Values estimated by a neural network for real and hypothetical materials.

When amorphous Si98La2 oxide is calculated with ML-HSE06 (remark: a learned potential made the glass), the predicted bandgap with tail states is 6.26 eV.
We ran ML-r2SCAN+rVV10 on Mg<sub>5</sub>SrSb<sub>4</sub> [C2/m] and found that its modulus of rigidity (G) is 18.6 GPa.
We ran ML-HSE06 on the Mn<sub>Sc</sub> defect in ScSb<sub>3</sub>Te<sub>6</sub> [R-3m] (remark: further charges may be stable) and found that its (+/0) CTL above the VBM is 0.01 eV.
When MnPt<sub>7</sub>(111) [Fm-3m] is calculated with ML-r2SCAN, the γ<sub>surf</sub> is 1.67 J/m^2.
When the O<sub>S</sub> defect in SrGaS<sub>3</sub> [R-3] is calculated with ML-r2SCAN+rVV10 with HSE06 band edges (remark: further charges may be stable), the (+/0) CTL above the VBM is 0.49 eV.
When the Nd<sub>Ca</sub> defect in Ca<sub>3</sub>BiN [Pm-3m] is calculated with ML-HSE06 (remark: further charges may be stable; 4f levels left out), the (+/0) CTL above the VBM is 1.02 eV.
When Au(111) on an andalusite-structured Al<sub>2</sub>SiO<sub>5</sub>(001) substrate is calculated with ML-r2SCAN+rVV10 (remark: this method failed a lab check), the separation work is 0.67 J/m^2.
We ran ML-r2SCAN+rVV10 with HSE06 band edges on Sn(100) on BP(110) (zinc blende structure) and found that its Schottky barrier height for electrons is 1.33 eV.
We ran ML-r2SCAN+rVV10 on Au(100)/YCuS<sub>2</sub>(100) (remark: this method failed a lab check) and found that its ideal work of separation (W<sub>sep</sub>) is 0.99 J/m^2.
We ran ML-r2SCAN+rVV10 on Immm K2PtS2(011) on Pm-3m Ti3InN(110) (remark: this method failed a lab check) and found that its ideal work of separation (W<sub>sep</sub>) is 1.94 J/m^2.
When In0.6875Ga0.3125As/GaP0.0625Sb0.9375 on InAs(001) is calculated with ML-HSE06 + SOC (remark: this method failed a lab check), the hole barrier from In<sub>0.6875</sub>Ga<sub>0.3125</sub>As into GaP<sub>0.0625</sub>Sb<sub>0.9375</sub> is -0.45 eV.
We ran ML-r2SCAN+rVV10 on melt-quenched amorphous Ge<sub>0.18</sub>Si<sub>0.15</sub>Te<sub>0.67</sub> (remark: a learned potential made the glass) and found that its ρ is 4.92 g cm⁻³.
When melt-quenched amorphous Ge<sub>0.32</sub>Te<sub>0.29</sub>Se<sub>0.24</sub>S<sub>0.15</sub> is calculated with ML-r2SCAN+rVV10 (remark: a learned potential made the glass), the ρ is 4.48 g cm⁻³.
We ran ML-HSE06 on FrBaSbS<sub>4</sub>(110) [P2<sub>1</sub>/m] (from the bulk band edges) and found that its ionization energy is 5.67 eV.
We ran ML-r2SCAN with hybrid band edges on an InP channel with an a-Si<sub>0.6</sub>Nb<sub>0.4</sub>S<sub>2.2</sub> dielectric (remark: a learned potential made the glass; this method failed a lab check) and found that its electron barrier from InP into Si<sub>0.6</sub>Nb<sub>0.4</sub>S<sub>2.2</sub> is 1.68 eV.
When La<sub>2</sub>Ta<sub>2</sub>Pt<sub>2</sub>C(001) [C2/m] is calculated with ML-r2SCAN, the γ<sub>surf</sub> is 1.06 J/m^2.
We ran ML-r2SCAN on a-Al<sub>2</sub>O<sub>3</sub> covered by Au<sub>3</sub>Nb (remark: a learned potential made the glass) and found that its unrelaxed work of separation is 0.67 J/m^2.
When melt-quenched amorphous B<sub>0.67</sub>Zn<sub>0.33</sub>O<sub>1.335</sub> is calculated with ML-r2SCAN+rVV10 (remark: a learned potential made the glass), the ΔE<sub>f</sub> is -2.26 eV atom⁻¹.
When KGd2CuS4 [Cmcm] is calculated with ML-r2SCAN+rVV10, the hole mass is 1.20 m0.
When amorphous In36Ga24B23Nb17 oxide is calculated with ML-r2SCAN+rVV10 (remark: a learned potential made the glass), the ρ is 5.20 g cm⁻³.
When melt-quenched amorphous germanium lanthanum oxynitride (La/(Ge+La) = 0.38, N/(N+O) = 0.35) is calculated with an ML model of a learned potential, the ρ is 5.11 g cm⁻³.
When the Al<sub>x</sub>Ga<sub>1−x</sub>As (x = 0.4375)/Al<sub>x</sub>Ga<sub>1−x</sub>As (x = 0.375) heterojunction, strained to GaAs (001) is calculated with ML-HSE06 + SOC (remark: this method failed a lab check), the hole barrier from Al<sub>0.4375</sub>Ga<sub>0.5625</sub>As into Al<sub>0.375</sub>Ga<sub>0.625</sub>As is -0.04 eV.
When Nb<sub>2</sub>Ag [P-3m1] is calculated with ML-r2SCAN, the bulk modulus K is 154 GPa.
When Hf<sub>3</sub>S<sub>2</sub>(11-23) [R32] is calculated with ML-RPBE, the E<sub>ads</sub>(H) from RPBE is -1.02 eV.
When CuMgTiO<sub>4</sub>(013) [Imma] (from the bulk band edges) is calculated with ML-HSE06, the ionization energy is 7.06 eV.
When the (110) surface of B3GaO [Pm-3m] is calculated with ML-r2SCAN+rVV10, the E<sub>vac</sub> − E<sub>F</sub> is 4.64 eV.
We ran ML-r2SCAN+D3 on melt-quenched amorphous Si<sub>0.06</sub>Sb<sub>0.22</sub>Se<sub>0.72</sub> (remark: a learned potential made the glass) and found that its formation energy E<sub>f</sub> is -0.14 eV atom⁻¹.
When Sr2LaZn6Ga7Fe3 [P3m1] is calculated with ML-r2SCAN, the unscreened plasma frequency is 2.46 eV.
We ran ML-r2SCAN+rVV10, quasi-harmonic to first order on ordered Cs<sub>0.5</sub>K<sub>0.5</sub>ZnSb [P-3m1] and found that its α<sub>V</sub>/3 at 300 K (r2SCAN) is 18.3 ×10⁻⁶ K⁻¹.
We ran ML-r2SCAN on K<sub>2</sub>SnCl<sub>4</sub>·At<sub>2</sub>O [Pnma] and found that its static ε<sub>r</sub> is 8.5.
When VBrF<sub>2</sub> [C2/m] is calculated with ML-r2SCAN+U and HSE06, the high-frequency dielectric constant ε<sub>∞</sub> is 3.09.
When SrCaPbZr<sub>3</sub>O<sub>9</sub>(010) [Pnma] (from the bulk band edges) is calculated with ML-r2SCAN, the ionization energy is 5.26 eV.